According to ML-r2SCAN+rVV10, LiAg5Br2Cl4 (No. 38) has a predicted direct gap E_g^dir of 1.82 eV.
At the ML-r2SCAN+U level, Cs3NbF6 (No. 15) shows an electron effective mass m_n* (density of states) of 16.3 m₀.
According to ML-DFT-r2SCAN, ZnSi8Al2 (No. 12) has a solar absorptance of an opaque sample of 54.4 %.
At the ML-DFT-r2SCAN level, Y6Ga23 (Fm-3m) shows a phonon free energy at 1000 K of -439 meV/atom.